Approximate values from a learned model (not calculations).

Ba3Sr15O16 [Pnnm]
functional: ML-r2SCAN meta-GGA
bulk modulus divided by modulus of rigidity: 1.56

CuCa(SeO4)2 [P2_1/c, No. 14]
functional: ML-r2SCAN and HSE06
frequency of the most intense IR-active phonon: 825 1/cm

C5H7BrO2Pd [P-1, No. 2]
functional: ML-r2SCAN+rVV10
bulk modulus of elasticity: 11 GPa

Li2SnF6 [P321, No. 150]
functional: ML-r2SCAN with spin–orbit coupling
conduction-band spin splitting: 0.0 meV